Within ML-r²SCAN with hybrid band edges, Si covered by amorphous Mg0.6Hf0.4O1.4 (remark: a learned potential made the glass; this method failed a lab check) is found to have an electron tunneling barrier of 1.61 eV. Within ML-r²SCAN, GaHg2AgS4 (I-42m, No. 121) is found to have a CBM effective mass of 0.097 mₑ. In2NaKSe4 (I-42m, No. 121) was studied in ML-r²SCAN+rVV10, where its mh* equals 0.99 mₑ. Within ML-r²SCAN+rVV10, C10H10OS (P-1, No. 2) is found to have a mh* of 6.4 mₑ. Within ML-r²SCAN+rVV10, a-Si0.81Sr0.19O1.1N0.47 (remark: a learned potential made the glass) is found to have a density of 2.99 g/cc. Within ML-r²SCAN+rVV10 with HSE06 band edges, the Ni(001)–KBr(001) interface is found to have an Ec − EF at the interface of 1.86 eV. Within ML-r²SCAN, Ir6RuV (P4332, No. 212) is found to have an E_f of -0.26 eV per atom. Within ML-r²SCAN, Au9Ga2Al2Ba2 (Amm2, No. 38) is found to have a plasma frequency ωp of 3.83 eV. ZnCd2MgO4 (Imma, No. 74) was studied in ML-r²SCAN, where its mh* equals 1.09 mₑ. largely disordered LaRe on amorphous HfO2 was studied in ML-r²SCAN (remark: a learned potential made the glass), where its unrelaxed work of adhesion equals 3.54 J/m^2. Within ML-r²SCAN+rVV10 with HSE06 band edges, the Ti(0001)–Si-terminated La2SiO5(010) interface is found to have an Ec − EF at the interface of 1.50 eV. monolayer BiOI on NiSi2(110) was studied in ML-r²SCAN+rVV10, where its rigid work of separation equals 0.29 J/m^2. the HfN(100)/1L GaS contact was studied in ML-r²SCAN+rVV10, where its rigid work of separation equals 1.91 J/m^2. the Mo3Si/4H-SiC(0001) interface was studied in ML-r²SCAN with HSE06 band edges (remark: this method failed a lab check), where its Ec − EF at the interface equals 1.18 eV. Within ML-r²SCAN+rVV10, C21H36O8 (P1, No. 1) (remark: without LO-TO splitting) is found to have a highest optical phonon frequency at Γ of 3210 1/cm. cubic LaSb(100)/hexagonal Nb2AlC(0001) was studied in ML-r²SCAN+rVV10 (remark: this method failed a lab check), where its work of separation W_sep equals 2.48 J/m^2.